Surrogate-model predictions

surrogate r2SCAN+rVV10 run on cubic TiW(111) [bcc (111)]/hexagonal ZnS(0001)B interface (remark: this method failed a lab check: work of separation) finished: work of separation = 2.9 J/m²
surrogate r2SCAN+rVV10 run on bcc Ta(100)/rhombohedral Bi(0001) interface finished: work of separation = 1.9 J/m²
surrogate r2SCAN+rVV10 run on orthorhombic LaScO3(001)/perovskite LaRhO3(001) interface finished: work of separation = 3.3 J/m²
surrogate r2SCAN+rVV10 run on hexagonal Pt2B(0001)/orthorhombic Ca2SnO4(010) interface (remark: this method failed a lab check: work of separation) finished: work of separation = 1.5 J/m²
surrogate r2SCAN+rVV10 run on bcc V(100)/cubic AuZn(100) interface finished: work of separation = 3.5 J/m²
surrogate r2SCAN+rVV10 run on cubic ScS(100)/half-Heusler NbFeSb(100) interface (remark: this method failed a lab check: work of separation) finished: work of separation = 1.7 J/m²
surrogate r2SCAN+rVV10 run on orthorhombic Ag2O3(010)/half-Heusler NbFeSb(110) interface finished: work of separation = 6.3 J/m²
surrogate r2SCAN+rVV10 run on I-42m Cu2ZnSiTe4(001) on C2/m GaTe(20-1) finished: work of separation = 0.2 J/m²
surrogate r2SCAN+rVV10 run on F-43m GaP(110) on R-3m Sr2NI(11-20) finished: work of separation = 0.7 J/m²
surrogate r2SCAN+rVV10 run on Pm-3m FeCo(110) on F-43m GaP(110) (remark: this method failed a lab check: work of separation) finished: work of separation = 2.6 J/m²
surrogate r2SCAN+rVV10 run on tetragonal Hf3Ge2(110)/orthorhombic AlGaN2(100) [wurtzite (11-20)] interface (remark: this method failed a lab check: work of separation) finished: work of separation = 2.7 J/m²
surrogate r2SCAN+rVV10 run on Ce(001) on Nb2C(01−12) (remark: this method has passed no lab check, and failed one on pairs that react) finished: work of separation = 3 J/m²
surrogate r2SCAN+rVV10 run on C2/m Pt3Si(110) on P63mc GaN(10-10) (remark: this method failed a lab check: work of separation) finished: work of separation = 2.5 J/m²
surrogate r2SCAN+rVV10 run on cubic ZrRh3(100)/tetragonal MoSi2(110) interface finished: work of separation = 4.9 J/m²
surrogate r2SCAN+rVV10 run on cubic CdTe(110)/cubic GaP(110) interface finished: work of separation = 0.6 J/m²
surrogate r2SCAN+rVV10 run on C40 TaGe2(10-10)/monoclinic TaS3(10-2) interface finished: work of separation = 1.2 J/m²
surrogate r2SCAN+rVV10 run on Pt3Sn(111) on Zr-terminated ZrB2(0001) (remark: this method has passed no lab check, and failed one on pairs that react) finished: work of separation = 4.9 J/m²
surrogate r2SCAN+rVV10 run on Pnnm CuSe2(010) on Fm-3m TiC(100) finished: work of separation = 1 J/m²
surrogate r2SCAN+rVV10 run on L12 ScRh3(100)/cubic ZrO2(110) interface (remark: this method failed a lab check: work of separation) finished: work of separation = 1.8 J/m²
surrogate r2SCAN+rVV10 run on P-3m1 Ag2F(01-11) on Cmcm HfGe2(021) finished: work of separation = 1.4 J/m²
surrogate r2SCAN+rVV10 run on fcc Pt(100)/tetragonal YSi2(103) interface finished: work of separation = 5 J/m²
surrogate r2SCAN+rVV10 run on hexagonal Ta2GaC(0001)/rhombohedral MgPSe3(0001) interface (remark: this method failed a lab check: work of separation) finished: work of separation = 3.6 J/m²
surrogate r2SCAN+rVV10 run on rock-salt LiH(100)/orthorhombic BaMgF4(010) interface finished: work of separation = 0.6 J/m²
surrogate r2SCAN+rVV10 run on P63/m Si3N4(10-10) on P-4m2 InGaP2(100) [zincblende (110)] finished: work of separation = 1.1 J/m²
surrogate r2SCAN+rVV10 run on fcc Ag(111)/fcc Pd(100) interface finished: work of separation = 3 J/m²
surrogate r2SCAN+rVV10 run on orthorhombic Ag3Sn(001)/cubic TaC(100) interface finished: work of separation = 1.4 J/m²
surrogate r2SCAN+rVV10 run on Im-3m Li(100) on P63/mmc CrSb(0001) finished: work of separation = 1.8 J/m²
surrogate r2SCAN+rVV10 run on Fm-3m SrSe(100) on I4/mmm Sr2TiO4(001) finished: work of separation = 0.5 J/m²
surrogate r2SCAN+rVV10 run on AgMg(110) on NiSi2(111) (remark: this method has passed no lab check, and failed one on pairs that react) finished: work of separation = 2.1 J/m²
surrogate r2SCAN+rVV10 run on Pt3Sn(111) on Sr-ended SrMoO3(001) (cubic perovskite structure) (remark: this method has passed no lab check, and failed one on pairs that react) finished: work of separation = 1.6 J/m²
surrogate r2SCAN+rVV10 run on Fm-3m Rh(110) on P-4m2 HgCdTe2(112) [zincblende (110)] (remark: this method failed a lab check: work of separation) finished: work of separation = 2.4 J/m²
surrogate r2SCAN+rVV10 run on P4132 Ta3Al2C(100) on Fm-3m Ag(100) finished: work of separation = 2.6 J/m²